Surrogate-model predictions

Compound & Symmetry & Case & Method & Remark & Result \\
\hline
m-hafnium dioxide & - & vacancy-lanthanum pair (V_Hf–La_Hf) & ML-predicted HSE06 & shallow levels aren't counted & ε(−1/−3) − Ev 2.14 eV \\
alpha-quartz silicon(IV) oxide & - & sodium-arsenic pair (Na_i–As_Si) & estimated HSE06 & shallow levels aren't counted & ε(0/−2) − Ev 7.19 eV \\
hafnium zirconate & Pc, monoclinic & lanthanum-cadmium pair (La_Zr–Cd_Zr), alloy in an ordered configuration & ML-HSE06 & shallow levels aren't counted & ε(0/−1) − Ev 0.9 eV \\
θ-aluminium oxide & - & vacancy-tantalum pair (V_O–Ta_Al) & ML-predicted HSE06 & shallow levels aren't counted & ε(+4/+2) − Ev 2.17 eV \\
wurtzite AlN & P63mc & Ti on Al's site next to interstitial vanadium (V, which isn't a vacancy) & ML-HSE06 & shallow levels aren't counted & ε(+4/+3) − Ev 0.94 eV \\
anatase titanium(IV) oxide & I41/amd, tetragonal & hydrogen-carbon pair (H_i–C_O) & ML-HSE06 & shallow levels aren't counted & ε(+5/+3) − Ev 2.9 eV \\
c-indium sesquioxide & - & sodium-barium pair (Na_In–Ba_In) & ML-predicted HSE06 & shallow levels aren't counted & ε(0/−1) − Ev 1.18 eV \\
magnesium monoxide & - & potassium-germanium pair (K_i–Ge_Mg) & estimated HSE06 & shallow levels aren't counted & ε(−1/−2) − Ev 6.5 eV \\
carbon & Fd-3m, cubic & silicon-boron pair (Si_C–B_C) & ML-estimated HSE06 & shallow levels aren't counted & ε(+1/0) − Ev 0.29 eV \\
elemental silicon & - & manganese-vacancy pair (Mn_i–V_Si) & ML-HSE06 & shallow levels aren't counted & ε(+1/0) − Ev 0.36 eV \\
3C-carborundum & F-43m, cubic & chlorine-boron pair (Cl_C–B_Si) & estimated HSE06 & shallow levels aren't counted & ε(+2/+1) − Ev 1.91 eV \\
rutile tin(IV) oxide & P42/mnm, tetragonal & niobium-germanium pair (Nb_Sn–Ge_Sn) & ML-estimated HSE06 & shallow levels aren't counted & ε(+2/+1) − Ev 0.06 eV \\
β-Ga2O3 & C2/m & Be on Ga's site next to interstitial Cu & estimated HSE06 & shallow levels aren't counted & ε(+1/0) − Ev 2.54 eV \\
gallium mononitride & - & tantalum-fluorine pair (Ta_Ga–F_N) & estimated HSE06 & shallow levels aren't counted & ε(+1/0) − Ev 2.82 eV \\
rhombohedral lanthanum aluminum oxide & - & antimony-rhenium pair (Sb_Al–Re_Al) & ML-HSE06 & shallow levels aren't counted & ε(0/−1) − Ev 4.66 eV \\
2H-tungsten(IV) selenide & - & tungsten-rhenium pair (W_i–Re_W) & surrogate HSE06 & shallow levels aren't counted & ε(+2/+1) − Ev 0.24 eV \\
indium gallium zinc oxide & P2/m, monoclinic & niobium-germanium pair (Nb_Ga–Ge_Zn), alloy in an ordered configuration & ML-predicted HSE06 & shallow levels aren't counted & ε(+4/+2) − Ev 2.81 eV \\
hafnium(IV) silicate & I41/amd, tetragonal & magnesium-aluminum pair (Mg_Hf–Al_Si) & ML-HSE06 & shallow levels aren't counted & ε(+1/0) − Ev 0.29 eV \\
wurtzite beryllium monoxide & - & yttrium-nitrogen pair (Y_Be–N_O) & ML-HSE06 & shallow levels aren't counted & ε(0/−2) − Ev 8.89 eV \\
baddeleyite (zirconium oxide) & - & vanadium in an interstitial position paired with strontium replacing zirconium & ML-estimated HSE06 & shallow levels aren't counted & ε(−1/−2) − Ev 4.43 eV \\
zinc monoxide & - & zinc-fluorine pair (Zn_i–F_O) & ML-predicted HSE06 & shallow levels aren't counted & ε(+3/+1) − Ev 2.13 eV \\
indium monophosphide & - & copper-phosphorus pair (Cu_i–P_In) & estimated HSE06 & shallow levels aren't counted & ε(+3/+1) − Ev 0.39 eV \\
aluminium arsenide & - & cobalt-gallium pair (Co_i–Ga_As) & surrogate HSE06 & shallow levels aren't counted & ε(0/−1) − Ev 1.05 eV \\
antiferrodistortive strontium titanium oxide & - & lithium-iron pair (Li_Sr–Fe_Ti) & ML-estimated HSE06 & shallow levels aren't counted & ε(−2/−3) − Ev 3.15 eV \\